The following values are all machine-learning estimates of the named functional's results, rather than calculations or measurements. Some random noise has been added.

For substitutional As at the buried interface of FeB4-covered Si(110) (remark: an idealized interface), the ML-estimated r²SCAN interface segregation energy (referenced to the dopant inside the semiconductor, negative if the best interface site attracts it) is about -0.7 eV.
Question: For CuZn(110)/wurtzite-type GaN(10-10) with Si at an areal density of 12.2 nm^-2 between film and substrate (remark: this method failed its lab check), what is the relaxed work of separation (cost per unit area of detaching the film, with the impurity on the more favourable face) in ML-estimated r2SCAN+rVV10? Answer: 2.0 J m⁻².
System: the Zr interstitial trapped by the dopant-decorated vacancy As3V in silicon-I; functional: ML-estimated HSE06; interstitial binding energy (relative to the existing neutral cluster and a distant neutral interstitial, positive if bound): 2.5 eV.
For an extra Nb atom between lattice sites at the buried interface of YAu-covered Si(110) (remark: an idealized interface), the ML-estimated r²SCAN bulk-to-interface transfer energy (dopant energy at the best interface site minus that in the semiconductor) is -1.7 eV.
The solute segregation energy (energy with the dopant at its preferred interface site less that with it in the semiconductor) that ML-estimated r²SCAN assigns to a single C interstitial at an interface site in the YZn/Si(110) stack (remark: an idealized interface) is -1.84 eV.
Question: For the iron–gold complex (Fe<sub>i</sub>–Au<sub>i</sub>) in zincblende BN, what is the E<sub>bind</sub> (neutral defects, positive if bound) in ML-estimated HSE06? Answer: about 3.10 eV.
Turning to the complex formed by a Ca-for-Si substitution and an interstitial vanadium atom in zinc-blende SiC, the ML-estimated HSE06 complex binding energy (> 0 is attractive) for neutral pair from neutral constituents amounts to 3.1 eV.
Method: ML-estimated HSE06; property: interstitial binding energy (relative to the existing neutral cluster and a distant neutral interstitial, positive if bound); structure: the defect in diamond-cubic Ge (Fd-3m) made by adding an interstitial Ag atom to a vacant site bordered by two As in substitutional positions; value: 3.1 eV.
Our ML-estimated r²SCAN estimate of the interface segregation energy for the Zn_i defect where Sc meets Ge(111) (remark: an idealized interface) is -3.58 eV.
